| crystal | symmetry | system | method | remark | trap level Et − Ev (0/-1) [eV] |
|---|---|---|---|---|---|
| Ge3N4 | P21/m | S on N's site | ML-DD-RSH-CAM | further charges may be stable | 3.53 |
| MgAg2SiSe4 | No. 82 | point defect V_{Ag} | ML-r²SCAN with HSE06 band edges | further charges may be stable | 0.17 |
| diammonium sulfate | No. 62 | point defect V_{S} | ML-HSE06 | further charges may be stable | 3.83 |
| SbI3 | R-3 | Te on Sb's site | ML-HSE06 | further charges may be stable | 1.36 |
| MgO | Fm-3m | N on O's site | ML-r²SCAN with HSE06 band edges | further charges may be stable | 2.60 |
| K2SeS4 | No. 92 | point defect S_{Se} | ML-r²SCAN with HSE06 band edges | further charges may be stable | 2.13 |
| In2Al6Te10Se3 | No. 185 | point defect Se_{In} | ML-HSE06 | further charges may be stable | 0.65 |
| Sr4As2O | No. 139 | point defect C_{O} | ML-r²SCAN+rVV10 with HSE06 band edges | further charges may be stable | 1.08 |
| InMgAgSe3 | No. 8 | point defect Cl_{Se} | ML-HSE06 | further charges may be stable | 1.27 |
| barium zinc oxide | No. 152 | point defect Li_{Zn} | ML-r²SCAN with HSE06 band edges | further charges may be stable | 0.82 |
| TmKS2 | No. 166 | point defect V_{Tm} | ML-HSE06 | further charges may be stable; 4f levels left out | 0.99 |
| MgTi2O2(PO4)2 | P21/c | Li on Mg's site | ML-r²SCAN with HSE06 band edges | further charges may be stable | 1.34 |
| CNAS (NbAl3Ca3Si2O14) | - | point defect Ti_{Al} | ML-HSE06 | further charges may be stable | 4.92 |
| Ag5AsS4 | No. 36 | point defect V_{Ag} | ML-HSE06 | further charges may be stable | 0.04 |
| ErPO4 | I41/amd | N on O's site | ML-DD-RSH-CAM | further charges may be stable; 4f levels left out | 4.37 |
| Ag4Ga3CrS8O32 | No. 12 | point defect P_{Cr} | ML-HSE06 | further charges may be stable | 3.51 |